Estimated by a model fitted to DFT

Crystal & Theory & Remark & W_sep [J m⁻²] \\
\hline
Pm-3m SrMg(100) on I41/a BaMoO4(001) & estimated r2SCAN+rVV10 & this method failed a lab check: work of separation & 0.9 \\
SiTe2(10-10)/CuAlSe2(101) interface & estimated r2SCAN+rVV10 & this method failed a lab check: work of separation & 0.4 \\
KF(100)/HoNiSb(110) interface & estimated r2SCAN+rVV10 & - & 0.6 \\
Pmmn TaNi3(001) on P42/ncm AuBr(001) & estimated r2SCAN+rVV10 & this method failed a lab check: work of separation & 0.9 \\
Pb(111)/rutile-type SnO2(101) stack & estimated r2SCAN+rVV10 & this method failed a lab check: a work of adhesion's change between two substrates & 1 \\
MgCN2(01-12)/Rb2Se3(110) interface & estimated r2SCAN+rVV10 & - & 0.3 \\
Ni5Ge3(100)/MoSi2(001) interface & estimated r2SCAN+rVV10 & - & 3.9 \\
Fm-3m CaF2(110) on Immm Sr2PdO3(001) & estimated r2SCAN+rVV10 & - & 1.4 \\
P213 PdGa(111) on I4/mmm In(101) & estimated r2SCAN+rVV10 & - & 2.2 \\
I4/mmm TiGa3(112) on Fm-3m LaMg3(110) & estimated r2SCAN+rVV10 & - & 2.1 \\
V2B3(010)/TbTe(100) interface & estimated r2SCAN+rVV10 & - & 2.3 \\
Nb2Se3(10-1)/LaPd3(110) interface & estimated r2SCAN+rVV10 & - & 1.5 \\
Li2Te(111)/Pd3P2S8(0001) interface & estimated r2SCAN+rVV10 & - & 0.2 \\
ferroelectric orthorhombic HfO2(100)/wurtzite CuI(11-20) interface & estimated r2SCAN+rVV10 & - & 0.4 \\
Al(111)/orthorhombic perovskite-type LaGaO3(100) stack & estimated r2SCAN+rVV10 & this method failed a lab check: a work of adhesion's change between two substrates & 1.4 \\
Pd16S7(110)/CoSb3(110) interface & estimated r2SCAN+rVV10 & this method failed a lab check: work of separation & 2.6 \\
PdAs2(111)/RbYS2(0001) interface & estimated r2SCAN+rVV10 & this method failed a lab check: work of separation & 0.3 \\
Co2FeAl(111)/CaCd2As2(0001) interface & estimated r2SCAN+rVV10 & this method failed a lab check: work of separation & 1.7 \\
Cmcm LaRh(010) on P-3m1 Sc2C(0001) & estimated r2SCAN+rVV10 & - & 2 \\
Rh(111)/TiB(101) interface & estimated r2SCAN+rVV10 & - & 5.6 \\
Ti(10-10)/InSbS3(001) interface & estimated r2SCAN+rVV10 & this method failed a lab check: work of separation & 3.6 \\
TiGe2(111)/NbP(101) interface & estimated r2SCAN+rVV10 & - & 2.5 \\
Ni3Si(100)/Zr3GeO8(001) interface & estimated r2SCAN+rVV10 & this method failed a lab check: work of separation & 2 \\
Im-3m Na(100) on P-3m1 Sm2O2Se(01-11) & estimated r2SCAN+rVV10 & this method failed a lab check: work of separation & 0.6 \\
Be(0001)/KCl(110) interface & estimated r2SCAN+rVV10 & this method failed a lab check: work of separation & 0.3 \\
BeO(11-20)/RbCaF3(110) interface & estimated r2SCAN+rVV10 & - & 0.9 \\
I4/mcm Mo5Si3(110) on P4/mbm YB4(001) & estimated r2SCAN+rVV10 & - & 3.7 \\
Zr(0001)/O-terminated delafossite-type PtCoO2(01−11) stack & estimated r2SCAN+rVV10 & this method has passed no lab check, and failed one on pairs that react & 4.9 \\
V3Sb(100)/OsAl2(001) interface & estimated r2SCAN+rVV10 & this method failed a lab check: work of separation & 3.3 \\
YTaO4(001)/NaRhO2(0001) interface & estimated r2SCAN+rVV10 & - & 0.8 \\
Pt2Si(112)/Ba2MgWO6(110) interface & estimated r2SCAN+rVV10 & this method failed a lab check: work of separation & 1.3 \\
Hf(0001)/TiSi2(111) (C54 type) stack & estimated r2SCAN+rVV10 & this method has passed no lab check, and failed one on pairs that react & 3.6 \\